Properties predicted by machine learning for possibly hypothetical materials (not calculations):

crystalline Rh3Ti on amorphous Al2O3 with 7 O/nm² between them
functional: ML-DFT-r2SCAN
remark: a learned potential made the glass
unrelaxed W_ad: 2.94 J/m^2

rhombohedral ordered AlSe0.5S0.5 (R3m, rhombohedral), Si dopant on an Al site
functional: an ML model of the study of a defect (r²SCAN+rVV10, against HSE06's band edges)
remark: further charges may be stable
mid-gap defect formation energy in the most favourable chemical-potential limit: 1.02 eV

tetragonal Sm2ReO5 (I4/m, tetragonal)
functional: ML-DFT-r2SCAN
electronic contribution to the dielectric constant from r2SCAN: 5.28

amorphous Hf50Sr29Zr21 oxide
functional: ML-r²SCAN with HSE06's shift
remark: a learned potential made the glass; this method failed a lab check
estimated optical gap E_opt from Tauc extrapolation: 5.43 eV